Predictions of a model fitted to DFT:

When La3IrAg2 (space group Cmmm, orthorhombic) is calculated with ML-DFT (r2SCAN), the stiffness matrix element C66 is 12.6 GPa.

We ran ML-DFT (r2SCAN) on TlO (space group P42/mmc, tetragonal) and found that its stiffness matrix element C66 is 13.5 GPa.

We ran ML-DFT (r2SCAN) on Y2Mg3TiSi3 (space group Pnma, orthorhombic) and found that its stiffness matrix element C66 is 64.9 GPa.

We ran ML-DFT (r2SCAN) on AgNbO2Cl2 (space group P21/c, monoclinic) and found that its stiffness matrix element C66 is 13.6 GPa.

We ran ML-DFT (r2SCAN) on V4GeGa (space group P4/mcc) and found that its stiffness matrix element C66 is 113.7 GPa.

We ran ML-DFT (r2SCAN) on Nb2CuGa (space group P4/mmm, tetragonal) and found that its stiffness matrix element C66 is 93.3 GPa.

When La3IrO (space group C2/m) is calculated with ML-r2SCAN+rVV10, the stiffness matrix element C66 is 22.4 GPa.

We ran ML-r2SCAN+rVV10 on Ba5In2Mn6 (space group Pbam, orthorhombic) and found that its stiffness matrix element C66 is 16.5 GPa.

We ran ML-DFT (r2SCAN) on CrNb2Se4 (space group C2/m, monoclinic) and found that its stiffness matrix element C66 is 45.9 GPa.

When Be4Zn2Si3Ge3As12 (space group P-1, triclinic) is calculated with ML-r2SCAN+rVV10 and r2SCAN, the stiffness matrix element C66 is 55.3 GPa.

We ran ML-DFT (r2SCAN) on Ni7ScZr2 (space group I4/mmm, tetragonal) and found that its stiffness matrix element C66 is 83.5 GPa.

We ran ML-DFT (r2SCAN) on LuNbGe (space group Pnma, orthorhombic) and found that its stiffness matrix element C66 is 98.0 GPa.

When MgFeF5 (space group P21/c, monoclinic) is calculated with ML-r2SCAN+U, the stiffness matrix element C66 is 39.3 GPa.

When TaZnInPdRh2 (space group I-4, tetragonal) is calculated with ML-DFT (r2SCAN), the stiffness matrix element C66 is 83.0 GPa.

We ran ML-r2SCAN+rVV10 on Sr3Ga2P4 (space group Pnnm, orthorhombic) and found that its stiffness matrix element C66 is 31.1 GPa.

When HoCaSi (space group Pnma, orthorhombic) is calculated with ML-DFT (r2SCAN), the stiffness matrix element C66 is 43.2 GPa.

We ran ML-r2SCAN+U and HSE06 on Ta2Ni2TePbO12 (space group C2/c, monoclinic) and found that its stiffness matrix element C66 is 75.6 GPa.

We ran ML-DFT (r2SCAN) on Zr4NbPdP2 (space group Pm) and found that its stiffness matrix element C66 is 88.2 GPa.

When NiCoSe4 (space group P2/m, monoclinic) is calculated with ML-DFT (r2SCAN), the stiffness matrix element C66 is 21.0 GPa.

When SrRhGa6 (space group P4/mmm, tetragonal) is calculated with ML-DFT (r2SCAN), the stiffness matrix element C66 is 30.4 GPa.

We ran ML-DFT (r2SCAN) on ScPbO2F (space group P4mm) and found that its stiffness matrix element C66 is 85.1 GPa.

We ran ML-DFT (r2SCAN) on Zr6Ni3ON2 (space group C2/m) and found that its stiffness matrix element C66 is 78.8 GPa.

We ran ML-DFT (r2SCAN) on Fe6SnAl5 (space group Cmmm) and found that its stiffness matrix element C66 is 63.8 GPa.

We ran ML-DFT (r2SCAN) on Y3PuBe24Ni12Ge6 (space group C2, monoclinic) and found that its stiffness matrix element C66 is 96.8 GPa.